Machine-learning estimates (not simulated directly).

Q: What does ML-r2SCAN with HSE06 band edges give for an interstitial H atom in AuGeAs (C2) (remark: further charges may be stable)?
A: The donor level (0/+1) above E_v is 0.4 eV.

Q: What does ML-r2SCAN with HSE06 band edges give for a Cr-on-Zr substitution in ZrGe2O6 (C2/c) (remark: further charges may be stable)?
A: The donor level (0/+1) above E_v is 1.8 eV.

Q: What does ML-r2SCAN with HSE06 band edges give for a Ta-on-W substitution in BaWO4-II (remark: further charges may be stable)?
A: The donor level (0/+1) above E_v is 1.1 eV.

Q: What does ML-r2SCAN with HSE06 band edges give for a Ni-on-Sr substitution in SrSnSiS4 (P21/m) (remark: further charges may be stable)?
A: The donor level (0/+1) above E_v is 0.3 eV.

Task: estimate the ML-HSE06 hybrid DFT result for a S-on-As substitution in As2O3 (P21/c) (remark: further charges may be stable).
Answer: donor level (0/+1) above E_v 2.5 eV

Task: estimate the ML-r2SCAN with HSE06 band edges result for a vanadium antisite on the Ba site in copper barium vanadium oxide (CuBaVO4) (Cmcm) (remark: further charges may be stable).
Answer: donor level (0/+1) above E_v 1.3 eV

Q: What does ML-HSE06 hybrid DFT give for a P-on-In substitution in cubic AgIn5S8 (remark: further charges may be stable)?
A: The donor level (0/+1) above E_v is 0.9 eV.

Task: estimate the ML-HSE06 hybrid DFT result for a Cl-on-O substitution in αII-VO(PO4) (remark: further charges may be stable).
Answer: donor level (0/+1) above E_v 1.5 eV

Task: estimate the ML-r2SCAN with HSE06 band edges result for In on Cd's site in Na14Cd2O9 (P-3) (remark: further charges may be stable).
Answer: donor level (0/+1) above E_v 2.8 eV

Q: What does ML-HSE06 hybrid DFT give for a Ru-on-Cu substitution in CuGaTeS (Cc) (remark: further charges may be stable)?
A: The donor level (0/+1) above E_v is 0.6 eV.

Task: estimate the ML-r2SCAN with HSE06 band edges result for a F-on-O substitution in lutetium bismuth oxide (LuBiO3) (Pnma) (remark: further charges may be stable).
Answer: donor level (0/+1) above E_v 2.9 eV

Task: estimate the ML-DD-RSH-CAM result for a Dy-on-Ru substitution in rubidium lithium ruthenium fluoride (RbLiRuF6) (P312) (remark: further charges may be stable; 4f levels left out).
Answer: donor level (0/+1) above E_v 2.8 eV

Q: What does ML-DD-RSH-CAM give for a Mg-on-Y substitution in strontium yttrium aluminum oxide (Sr6Y2Al4O15) (C2) (remark: further charges may be stable)?
A: The donor level (0/+1) above E_v is 1.5 eV.

Task: estimate the ML-HSE06 hybrid DFT result for a F-on-Se substitution in Zn4SeS3 (P-43m) (remark: further charges may be stable).
Answer: donor level (0/+1) above E_v 2.5 eV

Q: What does ML-HSE06 hybrid DFT give for S vacancy in Cu4P2S6 (P-3m1) (remark: further charges may be stable)?
A: The donor level (0/+1) above E_v is 0.1 eV.

Task: estimate the ML-r2SCAN with HSE06 band edges result for Cr on Ga's site in GaAlN2 (P3m1) (remark: further charges may be stable).
Answer: donor level (0/+1) above E_v 2.7 eV